According to ML-r2SCAN+rVV10, Nb(110)/MoN-ended MoN(11$\bar{2}$0) (δ-MoN structure) (remark: this method failed a lab check) has a work of separation of 4.54 J/m².
At the ML-r2SCAN+D3 level, a-Se$_{0.59}$As$_{0.14}$Si$_{0.11}$Te$_{0.09}$Sb$_{0.07}$ (remark: a learned potential made the glass) shows a formation energy of -0.16 eV/atom.
At the ML-DFT (r2SCAN) level, the (01-12) surface of La2S3 (R-3c) shows an ionization energy of 5.21 eV.
According to ML-DFT (r2SCAN), INiO$_{6}$Sc (P$\bar{3}$1c) has a mean electron mass of 0.75 m_e.
At the ML model of the study of adsorption in HSE06 (starting from r2SCAN's structures) level, the AlCuIr(001) surface (P4/nmm) shows an adsorption energy of O by HSE06 of 0.32 eV.
At the ML-r2SCAN with HSE06 band edges level, an interstitial H atom in LiO$_{3}$Ta (R3c) (remark: further charges may be stable) shows a transition level above valence band (+1/0) of 4.75 eV.
According to ML-DFT (r2SCAN), a-Ta$_{0.86}$Sc$_{0.14}$O$_{2.36}$ (remark: a learned potential made the glass) has a static dielectric constant of 18.7.
At the ML-r2SCAN+rVV10 level, amorphous Hf86Si14 oxide (remark: a learned potential made the glass) shows a formation energy of -3.62 eV/atom.
At the ML-DFT (r2SCAN) level, amorphous Si56Mg44 oxynitride with 15% N (remark: a learned potential made the glass) shows a static dielectric constant of 7.44.
According to ML-r2SCAN+rVV10 with HSE06 band edges, Cu(001)/LaGaO$_{3}$(100) (orthorhombic perovskite structure) has an electron barrier of 1.97 eV.
At the ML-r2SCAN with HSE06 band edges level, S incorporated on the N sublattice in BaN$_{10}$Si$_{7}$ (Pc) (remark: further charges may be stable) shows a transition level above valence band (+1/0) of 4.13 eV.
According to ML-DFT (r2SCAN), Lu$_{16}$NO$_{55}$PZr$_{15}$ (Pm) (calculated at 300 K) has an isotopically pure lattice thermal conductivity of 3.10 W/(m K).
At the ML-DFT (r2SCAN) level, the BeLa$_{2}$O$_{6}$Ti(111) surface (P2$_{1}$/c) shows an ionization energy of 6.18 eV.
According to ML-DFT (r2SCAN), InMgRu (Pmmm) has a bulk modulus of 107 GPa.
At the ML-DFT (r2SCAN) level, PPtTe (Pbcn) shows a mean lattice thermal conductivity with one isotope of each element at 300 K by the Boltzmann equation in r2SCAN of 13.4 W/(m K).
According to ML-r2SCAN+rVV10, 2L-MoMnTeO$_{6}$ (remark: this method failed a lab check) has a work of separation of 0.541 J/m².
At the ML-DFT (r2SCAN) level, C$_{2}$Co$_{2}$LaLu (P$\bar{4}$m2) shows a shear modulus of 54 GPa.
At the ML-r2SCAN, quasi-harmonic to first order level, CaNiHfRh2 (I-4m2) shows a mean linear thermal expansion at 300 K by r2SCAN of 9.7 10⁻⁶/K.
At the ML-r2SCAN+U and HSE06 level, Ca$_{3}$F$_{6}$H$_{2}$Mn (P1) shows a static permittivity of 8.2.
At the ML-hybrid DFT (HSE06) level, the HOY(110) surface (P4/nmm) (from the bulk band edges) shows an ionization energy of 5.30 eV.
According to ML-DFT (r2SCAN), As$_{2}$CuLiO$_{6}$ (C2/c) has a hole mass of 11.1 m_e.
According to ML-r2SCAN+rVV10, the Mg$_{3}$S$_{4}$Zn(310) surface (P$\bar{4}$3m) has a surface energy of 0.97 J/m2.
According to ML-DFT (r2SCAN), a-La$_{0.63}$Ga$_{0.37}$O$_{x}$ (remark: a learned potential made the glass) has a static dielectric constant of 20.7.
At the ML-DFT (r2SCAN) level, Ru3InGe2 (P6/mmm) shows a shear modulus of 76 GPa.
According to ML-DFT (r2SCAN), NbIr$_{3}$ on top of 3C-SiC(001) has an interface energy of 1.87 J/m².
According to ML-DFT (r2SCAN), the (101) surface of Sr2AlO3F (P4/nmm) (from the bulk band edges) has an ionization energy of 4.51 eV.
At the ML-DFT (r2SCAN) level, As$_{2}$GaHf$_{4}$LiZr (C2/m) shows a bulk modulus of 120 GPa.
At the ML-r2SCAN with hybrid band edges level, a-Hf$_{0.6}$Ga$_{0.4}$O$_{1.8}$ on top of 1L WSe$_{2}$ (remark: a learned potential made the glass; this method failed a lab check) shows an electron barrier of 0.91 eV.
At the ML-r2SCAN+rVV10 with HSE06 band edges level, a tetragonal WSi$_{2}$(101) contact on hexagonal CaIn$_{2}$P$_{2}$(0001) (remark: this method failed a lab check) shows an electron barrier of 1.06 eV.
At the ML-r2SCAN+rVV10 level, a tetragonal BaSe$_{3}$(100)/tetragonal Sr$_{4}$As$_{2}$O(101) stack (remark: this method failed a lab check) shows a work of separation of 1.04 J/m².
According to ML-hybrid DFT (HSE06), BaK$_{2}$O$_{4}$Os (I$\bar{4}$m2) has an electronic permittivity of 3.64.
According to ML-DFT (r2SCAN), Co$_{5}$Cr$_{5}$Si$_{7}$Th$_{2}$ (I4/m) has a bulk modulus of 144 GPa.